Estimates from a network trained on simulations for possibly hypothetical materials (not calculations)

With ML-r²SCAN+rVV10, we obtain for one cadmium and one copper atom with their lattice sites swapped in CdCu2Se4Si (I-42m) (charge: 0) an antisite pair formation energy (nearby sites) of 0.37 eV. Calculations on the (40-1) facet of Ag2F5Fe (C2/c) with ML-DFT (r2SCAN) yield an E_vac − E_VBM of 6.42 eV. Calculations on AuFe3Pt2 (P4/mmm) with ML-DFT (r2SCAN) yield a bulk modulus B of 197 GPa. Calculations on Dy6O26Sr21 (I4/mmm) with ML-DFT (r2SCAN) yield a bulk modulus B of 98 GPa. With ML-hybrid DFT (HSE06), we obtain for Cl5Cs4In (I4) a predicted electronic band gap of 4.35 eV. Calculations on a neutral O-site vacancy in Ca2GeO4 (Pna2_1) (under oxygen-rich conditions) with ML-DFT (r2SCAN) yield a formation energy of 4.11 eV. Calculations on double perovskite Ba2InO6Ta with ML-DFT (r2SCAN) yield a hole effective mass of 2.01 m₀. With ML-DFT (r2SCAN), we obtain for Ni13Tm6Zn3 (R-3m) a shear modulus G of 61 GPa. With ML-r²SCAN+rVV10, we obtain for a two-layer Ni2Te6I slab (remark: this method failed a lab check) a work of separation W_sep of 0.450 J/m². Calculations on Br on the S site in S3SbTl3 (R3m) with ML-DD-RSH-CAM (remark: further charges may be stable) yield a (+/0) CTL above the VBM of 1.70 eV. With ML-r²SCAN+U and HSE06, we obtain for BaF5In (P2_12_12_1) a low-frequency dielectric constant of 9.3. With ML-r²SCAN+rVV10, we obtain for amorphous Sn40In23Zn23Te14 oxide (remark: a learned potential made the glass) a ΔE_form of -1.69 eV per atom.